These calculated values have been blurred a little, so none is exact

tetragonal ZrO₂, N hopping between interstitial positions, +3 charge state by approximate DFT-HSE06 (remark: The lowest form's or the saddle's largest moves, in the smaller cell and then in HSE06, add up to over 0.8 Å, so HSE06's value is less sure) → migration barrier for 3D diffusion 1.26 eV
β-Si₃N₄, Ti hopping between interstitial positions, +2 charge state, unpaired electrons: 2 by approximate DFT-HSE06 → migration barrier Em in the [0 0 1] direction 0.69 eV